Rough figures, taken from calculations and perturbed at random.

Entry for In_Ge at the GaAs/Ge(001) heterointerface (0.78×10¹⁴ per cm²): approximate r²SCAN segregation energy from bulk Ge = -0.65 eV.
The segregation energy from bulk In₀.₂₅Ga₀.₇₅As obtained with approximate r²SCAN for C in place of As at the interface of In0.25Ga0.75As on GaAs(001) (1.56×10¹⁴ per cm²) is 0.0 eV.
For carbon substituted for germanium or silicon at the interface of Si₀.₅Ge₀.₅ grown on Si(111) (1.95×10¹⁴ per cm²) (remark: the alloy is an ordered stand-in), approximate r²SCAN gives the energy difference ΔE (substitutional site in the 2nd Si atomic plane minus main interfacial site) as about 0.0 eV.
The entry for As for Si in plane 1 (site 4, with 4 Ti and 3 Si as neighbours) at a contact of amorphous Ti0.50Si0.50 on Si, sample 1 records the approximate HSE06 + SOC segregation energy relative to the bulk as about -1.2 eV.
Result for β-Al0.75In0.25GaO3/β-Al1.5Ga0.5O3 on β-Al0.5Ga1.5O3(−201) (remark: this method failed a lab check: barrier for holes), approximate dielectric-dependent hybrid + SOC level, valence band offset (first layer relative to the second layer): 0.5 eV.
For interstitial O at the Si₀.₇₅Ge₀.₂₅/Si(001) interface (1.69×10¹⁴ per cm²) (remark: the alloy is an ordered stand-in; a nearly equal site gives another shift), the approximate r²SCAN energy of an interstitial in bulk Si₀.₇₅Ge₀.₂₅ relative to the main interface site is 0.0 eV.
The migration energy in the (0 0 1) plane that approximate r²SCAN assigns to Sn migration by the interstitial mechanism in ZnO (P63mc, wurtzite, charge +2) is 1.07 eV.
With exchange and correlation described by approximate r²SCAN, the segregation energy from bulk Si₀.₇₅Ge₀.₂₅ for interstitial Cl at the Si₀.₇₅Ge₀.₂₅/Si(110) interface (1.19×10¹⁴ per cm²) (remark: the alloy is an ordered stand-in) is -0.02 eV.
For reference, the approximate r²SCAN solute segregation energy at the strongest trapping site for silver containing dissolved lead at 650 kelvin is about -0.6 eV.
Using approximate HSE, we find that the partition energy ΔE_part (in Ge relative to in Si) for antimony substituted for germanium or silicon at the interface of Ge grown on Si(110) (1.59×10¹⁴ per cm²) is about 0.0 eV.
For the In₀.₅Al₀.₅As/In₀.₅Ga₀.₅As(001) heterostructure with an interfacial As atom replaced by P (1.44×10¹⁴ per cm²), we find the approximate HSE segregation energy from bulk In₀.₅Al₀.₅As to be about 0.02 eV.
Checked the approximate r²SCAN E_bind of the vacancy-impurity complex (attractive if > 0) for v_{W}-mediated Si_{W} diffusion in W and got about 0.36 eV.
